# Properties predicted by machine learning for materials that may not exist

Formula & Symmetry & Method & Strongest infrared line [cm-1] \\
\hline
AgGaSiS4 & I-4 & ML-r²SCAN+rVV10 and r²SCAN & 493 \\
AcAuS2 & Pnma & ML-r2SCAN meta-GGA & 209 \\